Estimated by a model fitted to DFT

Crystal, Theory, Remark, Work of separation [J/m²]
TiSe (10-10)/YMg (100) interface, estimated r2SCAN+rVV10, -, 1.79
P3121 AlPO4(10-10) on P21/c TaON(100), estimated r2SCAN+rVV10, -, 1.43
TaN (10-10) [P-6m2]/AgGaSe2 (103) interface, estimated r2SCAN+rVV10, this method failed a lab check: work of separation, 0.57
LaRu2 (111)/rhombohedral LaAlO3 (0001) interface, estimated r2SCAN+rVV10, this method failed a lab check: work of separation, 1.85
BaMoO3 (100)/ErMg (100) interface, estimated r2SCAN+rVV10, -, 3.46
P-3m1 Ti2O(0001) on P-3m1 La2O3(01-11), estimated r2SCAN+rVV10, this method failed a lab check: work of separation, 1.93
P42/mnm MoO2(100) on P63/mmc TiSe(10-10), estimated r2SCAN+rVV10, -, 1.44
trigonal SiO2 (10-11)/SrMg2Sb2 (0001) interface, estimated r2SCAN+rVV10, -, 1.76
ZrPtGe (100)/LaMg2 (100) interface, estimated r2SCAN+rVV10, -, 2.67
Li (110)/ScB12 (110) interface, estimated r2SCAN+rVV10, -, 2.96
InTaO4 (010)/Na2PtO2 (011) interface, estimated r2SCAN+rVV10, -, 1.23
Zn (0001)/KCl (001) (rock salt structure), estimated r2SCAN+rVV10, this method failed a lab check: a work of adhesion's change between two substrates, 0.29
NbB (001)/Mo2C (101) interface, estimated r2SCAN+rVV10, -, 4.86
P21212 Pd7Se4(110) on R-3m Ti5Al2C3(0001), estimated r2SCAN+rVV10, -, 4.38
Ni3Se2 (01-12)/TiO2 (110) [P42/mnm] interface, estimated r2SCAN+rVV10, this method failed a lab check: work of separation, 0.32
P-421c Pd4Se(110) on C2/m Nb2Se(100), estimated r2SCAN+rVV10, -, 2.74
NbC (100)/PbSe (100) interface, estimated r2SCAN+rVV10, this method failed a lab check: work of separation, 0.91
Ru (0001)/N-terminated Ti3AlN (111) (antiperovskite structure), estimated r2SCAN+rVV10, "this method has passed no lab check, and failed one on pairs that react", 4.51
YNiSb (110)/BiAlO3 (11-20) interface, estimated r2SCAN+rVV10, -, 2.05
LaCuO3 (01-12)/CaSe (100) interface, estimated r2SCAN+rVV10, this method failed a lab check: work of separation, 1
Pm-3m CsAu(110) on F-43m ZnS(110), estimated r2SCAN+rVV10, -, 0.46
ScAl3 (100)/Ba2ZnN2 (001) interface, estimated r2SCAN+rVV10, this method failed a lab check: work of separation, 1.97
ScPO4 (110)/AlN (11-20) interface, estimated r2SCAN+rVV10, -, 0.82
NiGe (101)/HfRu (110) interface, estimated r2SCAN+rVV10, -, 3.72